Properties predicted by machine learning for possibly hypothetical materials

niobium arsenide (Nb<sub>5</sub>As<sub>3</sub>) (I4/mcm, tetragonal), single As ↔ Nb site swap, charge: 0
functional: ML-r2SCAN
energy to exchange two nearby atoms: 3.46 eV